Estimates, from a fitted model

# ML-estimated Debye temperature [K]; ML-estimated heat of formation [eV per atom]; ML-estimated fusion temperature [K]; ML-estimated bulk modulus [GPa]; ML-estimated Young's modulus [GPa]
Li3Sr2SbO6 is 464, -2.5, 1757, 90, 128
Rh0.88Mo0.12 (P63/mmc) is 470, -0.12, 2112, 270, 381
lutetium palladium phosphide LuPdP is 285, -1.3, 1896, 140, 165
lanthanum zinc cobalt oxide LaZn3Co4O12 is 541, -1.7, 1481, 190, 230
terbium manganese silver phosphide Tb2Mn3Ag9P7 is 250, -0.39, 1277, 90, 100
SrGe3Rh is 271, -0.59, 1284, 80, 95
Ti6Ga16Au7 intermetallic is 270, -0.40, 1121, 120, 130
Nd2Sn4Au intermetallic is 218, -0.71, 1305, 73, 82
Mo0.4Mn2.6 is 420, -0.04, 1518, 130, 193
Sn(FeAg)6 intermetallic is 258, 0.18, 1166, 110, 109
GaRu2 intermetallic is 379, -0.14, 1721, 240, 240
TbGeAl3.96Ir0.04 is 392, -0.42, 1296, 80, 117
samarium copper phosphide SmCu0.5P1.5 is 341, -1.2, 1734, 100, 128
Cu0.6Pt0.4 intermetallic is 314, -0.11, 1397, 190, 180
Pd0.792Cu0.198Te0.21Bi0.8 is 165, -0.31, 958, 90, 66
Ta0.1Lu0.9 is 176, -0.08, 1717, 54, 74
Pd2P is 199, -0.52, 1234, 150, 64
SmGa3Ir is 264, -0.73, 1510, 110, 132
potassium niobium oxide K3NbO4 is 277, -2.4, 1314, 37, 37.3
TmIrAu intermetallic is 221, -0.75, 1951, 160, 160
Fe2.376Mg0.264GeTe2 is 235, -0.21, 1081, 50, 68
zinc magnesium oxide Zn0.46Mg0.54O is 596, -2.5, 2157, 140, 189
iridium rhodium sulfide Ir0.6298Rh0.0402S2 is 386, -0.47, 1442, 120, 195
strontium aluminum silicide Sr8Al12.71Si33.29 (Pm-3n, No. 223) is 422, -0.26, 1216, 79, 103
MgYAu4 is 210, -0.64, 1425, 110, 112
K2RuO3 is 293, -1.5, 1157, 50, 55
LaGe2Ir3 is 334, -0.71, 2088, 190, 239
lutetium chromium germanide LuCrGe is 283, -0.57, 1812, 90, 139
Ba2La2Sb2OF2 is 222, -2.8, 1652, 53, 69
ZrMn2Sn (I4/mmm) is 343, -0.37, 1631, 100, 152
BaGd2Al2O7 is 506, -3.6, 2097, 160, 227
La0.95Ce0.05Cu0.97Sb2 is 232, -0.8, 1484, 73, 79